{"formula": "Hf6PdBi2", "sg": "P-62m, hexagonal", "xc": "ML-r2SCAN+rVV10", "E_form [eV/atom]": -0.33}
{"formula": "YPtSi", "sg": "P2_13, cubic", "case": "(110) slab", "xc": "ML-DFT-r2SCAN", "E_surf [J/m2]": 1.49}
{"formula": "Ca3Ag2Ga", "sg": "P4/mmm, tetragonal", "xc": "ML-r2SCAN, quasi-harmonic to first order", "r²SCAN orientation-averaged coefficient of linear thermal expansion at room temperature [×10⁻⁶ K⁻¹]": 19.7}
{"formula": "Zr2TiAl3", "sg": "P63/mmc", "case": "(10-13) surface", "xc": "ML-DFT-r2SCAN", "E_vac − E_F [eV]": 3.87}
{"formula": "BeSnAsP", "sg": "I2_12_12_1, orthorhombic", "case": "Se_As, in the growth limit that most favours this defect", "xc": "ML-r2SCAN with HSE06 band edges", "remark": "further charges may be stable", "formation energy (E_F = E_g/2) [eV]": 1.12}
{"formula": "VPt in contact with AlAs (110)", "xc": "ML-r2SCAN with HSE06 band edges", "remark": "this method failed a lab check", "n-type SBH [eV]": 0.88}
{"formula": "hexagonal Na3P (10-10)/monoclinic Ba2Bi2O5 (10-1) interface", "xc": "ML-r2SCAN+rVV10 with HSE06 band edges", "VBM of the film relative to the substrate [eV]": 1.68}
{"formula": "amorphous Cu10Si9Ti81", "xc": "ML-DFT-r2SCAN", "remark": "a learned potential made the glass", "mass density [g/cm^3]": 4.84}